Estimates from a network trained on simulations for materials that may not exist (not calculations).

We ran ML-r2SCAN on tetragonal Y5In4Al (P4/mmm, #123) and found that its rms Fermi velocity is 5.29 ×10⁵ m/s.